{"compound": "MnPbF₆", "space_group": "P2₁", "method": "ML-r2SCAN shifted to the HSE06 gap", "direct absorption onset at α = 1 μm⁻¹ [eV]": 3.35}